Compound & Symmetry & Case & Theory & Remark & Result \\
\hline
monoclinic MgPt$_{2}$SrSb & P2$_{1}$/m & - & ML-r²SCAN+rVV10 & - & predicted band gap 0.0 eV \\
Zn0.6875Cd0.3125Se/Zn0.5625Mg0.4375Se on Si0.75Ge0.25(001) & - & - & ML-HSE06 with spin–orbit coupling & this method failed a lab check & valence band lineup (Zn$_{0.6875}$Cd$_{0.3125}$Se measured from Zn$_{0.5625}$Mg$_{0.4375}$Se) 0.4 eV \\
non-crystalline Si$_{0.59}$Sr$_{0.41}$O$_{1.004}$N$_{0.391}$ & - & - & ML-r²SCAN & a learned potential made the glass & energy of formation -2.6 eV atom⁻¹ \\
crystalline TaAlN$_{2}$ electrode on a-HfO$_{2}$ & - & - & ML-r²SCAN & a learned potential made the glass & work of adhesion W$_{ad}$ for rigid separation 2.6 J m⁻² \\
tetragonal BaS$_{3}$ (101) with a cubic CsF (100) overlayer & - & - & ML-r²SCAN+rVV10 with HSE06 band edges & - & valence band lineup (CsF measured from BaS$_{3}$) -2.9 eV \\
In2O3 & R-3c & (10-11) surface, from the bulk band edges & ML-r²SCAN & - & E$_{vac}$ − E$_{VBM}$ 7.5 eV \\
orthorhombic CdY$_{2}$GeO$_{6}$ & Cmc2$_{1}$ & (110) face & ML-r²SCAN & - & E$_{vac}$ − E$_{VBM}$ 6.0 eV \\
OsO2 on Ge(001) & - & - & ML-r²SCAN & - & areal energy density of the interface -1.1 J m⁻² \\